Y8PtIn3 (space group No. 186) by ML-r²SCAN => bulk modulus 58 GPa
amorphous ZrO2-Ta2O5-HfO2 (17.6 mol% Ta2O5 and 12.9 mol% HfO2, balance ZrO2) by ML-r²SCAN+rVV10 (remark: a learned potential made the glass) => formation energy -3.47 eV/atom
amorphous La2O3-SiO2-Ta2O5 (34.8 mol% La2O3 and 13.3 mol% Ta2O5, balance SiO2) by an ML model of a learned potential => density 5.44 g/cm³
Ir(111)/CaO(001) (rock salt structure) interface by ML-r²SCAN+rVV10 with HSE06 band edges => electron barrier 3.26 eV
Cs4PoSe (space group No. 123) by ML-r²SCAN+rVV10 => energy of formation -1.21 eV per atom
3C-SiC(110) contacted by VGe2 by ML-r²SCAN => interface energy 2.41 J/m²
Ti3Nb3Zn2C4 (space group No. 194), (10-10)-oriented surface by ML-r²SCAN => work function 3.87 eV
Mg6Se7 (space group No. 186) by ML-r²SCAN+rVV10 => mean electron mass 0.38 electron masses
amorphous SiO2-SrO-La2O3 (41.5 mol% SrO and 9.3 mol% La2O3, balance SiO2) by ML-r²SCAN (remark: a learned potential made the glass) => predicted gap with tail states 4.30 eV
a-Al2O3 with a largely disordered BeW overlayer by ML-r²SCAN (remark: a learned potential made the glass) => unrelaxed work of separation 2.85 J/m²
a-HfO2 with a V3Ga overlayer by ML-r²SCAN (remark: a learned potential made the glass) => unrelaxed work of separation 2.24 J/m²
amorphous Sr85Si9Ba6 oxide by ML-r²SCAN+rVV10 (remark: a learned potential made the glass) => formation energy -3.00 eV/atom
CoPtInO5 (space group No. 1) by ML-r²SCAN+U => energy of formation -1.17 eV per atom
HfZrAg2TeAs2S (space group No. 12) by ML-r²SCAN+rVV10 => predicted band gap 0.00 eV
RuW on amorphous ZrO2 by ML-r²SCAN (remark: a learned potential made the glass; this method failed a lab check) => effective work function 4.21 eV
amorphous Te55Si32Ag13 by ML-r²SCAN with HSE06's shift (remark: a learned potential made the glass; this method failed a lab check) => predicted Tauc gap 0.66 eV